Values estimated by a neural network for real and hypothetical materials:

Imm2 SrSi6N8(010) on Pbcn Rh2O3(100) by ML-r2SCAN+rVV10 with HSE06 band edges -> valence band discontinuity ΔEv (positive if higher in SrSi₆N₈) 0.1 eV
P4/nmm SrTiN2(001) on R-3m RbTbS2(0001) by ML-r2SCAN+rVV10 with HSE06 band edges (remark: 4f levels left out) -> valence band discontinuity ΔEv (positive if higher in SrTiN₂) -0.2 eV
AgAuF₄(110)/orthorhombic perovskite BaTiO₃(010) interface by ML-r2SCAN+rVV10 with HSE06 band edges -> valence band discontinuity ΔEv (positive if higher in AgAuF₄) -0.6 eV
CsICl₂(101̄1)/SnWO₄(010) interface by ML-r2SCAN+rVV10 with HSE06 band edges -> valence band discontinuity ΔEv (positive if higher in CsICl₂) -1.0 eV
Fm-3m KH(100) on Cmcm Ta3N5(110) by ML-r2SCAN+rVV10 with HSE06 band edges -> valence band discontinuity ΔEv (positive if higher in KH) -1.0 eV
Pnma BaCl2(001) on R-3m Ba3P2O8(0001) by ML-r2SCAN+rVV10 with HSE06 band edges -> valence band discontinuity ΔEv (positive if higher in BaCl₂) -0.3 eV
MgS(100)/Bi₂Te₂Se(0001) interface by ML-r2SCAN+rVV10 with HSE06 band edges -> valence band discontinuity ΔEv (positive if higher in MgS) -0.5 eV
rhombohedral MoS₂(0001)/LaScO₃(100) interface by ML-r2SCAN+rVV10 with HSE06 band edges -> valence band discontinuity ΔEv (positive if higher in MoS₂) 1.3 eV
F-43m ZnSe(110) on Pm-3m PbTiO3(100), fit 2 by ML-r2SCAN+rVV10 with HSE06 band edges -> valence band discontinuity ΔEv (positive if higher in ZnSe) 1.0 eV
MgB₇(011)/ZnO(101̄0) interface by ML-r2SCAN+rVV10 with HSE06 band edges -> valence band discontinuity ΔEv (positive if higher in MgB₇) 1.9 eV
CaP(101̄0)/Li₂S(110) interface by ML-r2SCAN+rVV10 with HSE06 band edges -> valence band discontinuity ΔEv (positive if higher in CaP) 2.5 eV
ScAlO₃(100)/AlGaAs₂(001) [zincblende (100)] interface by ML-r2SCAN+rVV10 with HSE06 band edges -> valence band discontinuity ΔEv (positive if higher in ScAlO₃) -3.7 eV
CaZrO₃(010)/BaB₂Se₆(001) interface by ML-r2SCAN+rVV10 with HSE06 band edges -> valence band discontinuity ΔEv (positive if higher in CaZrO₃) -1.2 eV
P-3m1 La2O3(0001) on R-3m Bi2Se3(0001) by ML-r2SCAN+rVV10 with HSE06 band edges -> valence band discontinuity ΔEv (positive if higher in La₂O₃) -0.6 eV
Ag₂BaSnS₄(001)/MgSiN₂(100) interface by ML-r2SCAN+rVV10 with HSE06 band edges -> valence band discontinuity ΔEv (positive if higher in Ag₂BaSnS₄) 1.8 eV
F-43m GaN(100) on Ibam Na3AgO2(001) by ML-r2SCAN+rVV10 with HSE06 band edges -> valence band discontinuity ΔEv (positive if higher in GaN) 0.6 eV
Pnma BeAl2O4(010) on Fm-3m BaS(100) by ML-r2SCAN+rVV10 with HSE06 band edges -> valence band discontinuity ΔEv (positive if higher in BeAl₂O₄) -2.6 eV
RbSmS₂(101̄4)/AgGaTe₂(110) interface by ML-r2SCAN+rVV10 with HSE06 band edges (remark: 4f levels left out) -> valence band discontinuity ΔEv (positive if higher in RbSmS₂) -1.3 eV
HgCdTe₂(100) [zincblende (110)]/ZnGa₂S₄(100) interface by ML-r2SCAN+rVV10 with HSE06 band edges -> valence band discontinuity ΔEv (positive if higher in HgCdTe₂) 1.8 eV
K₂PtCl₆(100)/SnSe(100) (Pnma) interface by ML-r2SCAN+rVV10 with HSE06 band edges -> valence band discontinuity ΔEv (positive if higher in K₂PtCl₆) -2.1 eV
MgBr₂(0001)/InF₃(0001) interface, lattice match 2 by ML-r2SCAN+rVV10 with HSE06 band edges -> valence band discontinuity ΔEv (positive if higher in MgBr₂) 2.8 eV
KHoS₂(0001)/Si(111) interface, lattice match 4 by ML-r2SCAN+rVV10 with HSE06 band edges (remark: 4f levels left out) -> valence band discontinuity ΔEv (positive if higher in KHoS₂) 0.1 eV
LaLuO₃(100)/BaS(100) interface by ML-r2SCAN+rVV10 with HSE06 band edges -> valence band discontinuity ΔEv (positive if higher in LaLuO₃) -1.1 eV
Bi₂MoO₆(120)/ScNiSb(110) interface by ML-r2SCAN+rVV10 with HSE06 band edges -> valence band discontinuity ΔEv (positive if higher in Bi₂MoO₆) -3.0 eV